Surrogate-model predictions

Formula, Symmetry, System, Theory, Result
quartz-type GeO2, -, Be_i-F_i pair, surrogate HSE06, association energy for Be_i(0) + F_i(-1) → Be_i–F_i(-1) 0.75 eV
3C-SiC, -, P on Si's site next to interstitial Na, estimated HSE06, charge-neutral pair binding energy -0.54 eV
monoclinic ZrO2, P21/c, As_Zr-Ba_Zr complex, ML-HSE06, binding energy (positive if they attract) (Fermi level at the conduction band's bottom) -0.58 eV
bixbyite In2O3, Ia-3, "P on the O site next to an extra, interstitial Cl atom", surrogate HSE06, binding energy evaluated at mid-gap -0.72 eV
zinc-blende GaP, -, Sn_Ga-Zn_Ga pair, surrogate HSE06, binding energy (positive if they attract) (Fermi level at mid-gap) 0.36 eV
zincite (ZnO), -, Br_O substitution next to Cl in place of one O atom, ML-estimated HSE06, binding energy (positive if they attract) (Fermi level at the valence band's top) -0.46 eV
α-Al2O3, -, Mg at an Al site beside Be replacing an Al atom, ML-estimated HSE06, "energy lowering upon pairing, Be_Al(-1) + Mg_Al(-1) → Be_Al–Mg_Al(-2) -0.45 eV"
β-Ga2O3, -, complex of a Sr_Ga substitution and a chlorine atom at an interstitial site, ML-HSE06, stabilization energy of the pair in Sr_Ga(0) + Cl_i(+1) → Sr_Ga–Cl_i(+1) 0.64 eV
2H-WS2, -, complex formed by vanadium in an interstitial position and a sodium dopant on a tungsten site, estimated HSE06 hybrid DFT, pair binding energy (> 0 is attractive) for E_F at the VBM 1.93 eV
rhombohedral perovskite LaAlO3, -, In_La substitutional defect next to the Si-on-La substitution, ML-estimated HSE06, association energy for In_La(0) + Si_La(+1) → In_La–Si_La(+1) 0.31 eV
wurtzite AlN, P63mc, nearest-neighbor pair of a C_i interstitial and carbon substituting for nitrogen, ML-HSE06, "energy lowering upon pairing, C_N(-1) + C_i(+1) → C_N–C_i(0) 2.34 eV"
cubic BN, -, one Mn atom in place of a host B atom with O at a site normally held by N as its nearest neighbour, surrogate HSE06, binding energy of the complex formed via Mn_B(-1) + O_N(+1) → Mn_B–O_N(0) 2.08 eV
zircon-type ZrSiO4, -, complex of Ge in place of one Si atom and interstitial C, ML-predicted HSE06, binding energy (positive if they attract) (Ge_Si(0) + C_i(0) → Ge_Si–C_i(0)) 0.35 eV
diamond cubic Si, -, nearest-neighbour pair of an extra H atom between lattice sites and the Cu_i defect, ML-HSE06, binding energy (positive if they attract) (Fermi level at mid-gap) 0.84 eV
Cu2O, Pn-3m, Al in place of one Cu atom paired with N replacing an O atom, estimated HSE06, binding energy (positive if they attract) (Al_Cu(+2) + N_O(-1) → Al_Cu–N_O(+1)) 1.68 eV
ceria (CeO2), Fm-3m, complex of an Ag_Ce substitution and the oxygen vacancy, ML-estimated HSE06, binding energy (positive if they attract) (Fermi level at mid-gap) 1.66 eV
germanium, -, F_i-Li_i complex, ML-predicted HSE06, binding energy (positive if they attract) (Fermi level at mid-gap) 0.55 eV
HfZrO4, Pc, "Be on Hf's site next to Ti on Hf's site, an ordered alloy", ML-HSE06, binding energy for Be_Hf(+1) + Ti_Hf(+1) → Be_Hf–Ti_Hf(+2) 0.39 eV
zinc-blende GaAs, F-43m, complex of Si replacing an As atom and interstitial K, ML-HSE06, neutral binding energy 1.74 eV
rutile SnO2, P42/mnm, Ni on Sn's site next to interstitial Cl, ML-HSE06, reaction energy gain for Ni_Sn(-1) + Cl_i(+1) → Ni_Sn–Cl_i(0) 1.44 eV
anatase titanium dioxide, I4_1/amd, complex of an interstitial iron atom and an interstitial vanadium atom, ML-HSE06, Eb (positive means attraction) for (Fe_i–vanadium_i)^{•} formed from Fe_i^{•} + vanadium_i^{×} 0.29 eV
InGaZnO4, P2/m, "1NN complex of a single W atom replacing In with a single Ga atom replacing Zn, an ordered alloy", ML-estimated HSE06, defect-pair binding energy for Ga_Zn(+1) + W_In(+1) → Ga_Zn–W_In(+2) -0.35 eV
zinc-blende ZnSe, F-43m, tin on the zinc site next to a V_Zn vacancy, ML-predicted HSE06, binding energy (positive if they attract) (between neutral defects) 3.58 eV
monoclinic HfO2, -, W_Hf-Cu_i pair, estimated HSE06, binding energy (positive if they attract) (W_Hf(0) + Cu_i(+1) → W_Hf–Cu_i(+1)) 0.39 eV